Rough figures, taken from calculations and perturbed at random

Task: estimate the approximate HSE06 result for the N-H pair (Nᵢ–Hᵢ) in monoclinic HfO₂ (remark: H_i–N_i(-2) can rearrange into a lower defect; the host may rearrange around H_i–N_i(-2); the host may rearrange around H_i–N_i(-4); H_i–N_i(-4) may not be converged; H_i–N_i can rearrange into a lower defect).
Answer: E_c − ε(-4/-2) 0.41 eV

Task: estimate the approximate HSE06 result for B on Si's site next to interstitial Na in alpha-quartz SiO2 [P3221].
Answer: E_c − ε(0/+1) 6.36 eV

Q: What does approximate HSE06 give for In on Si's site next to Zn on Si's site in diamond cubic Si [Fd-3m]?
A: The E_c − ε(-1/0) is 0.47 eV.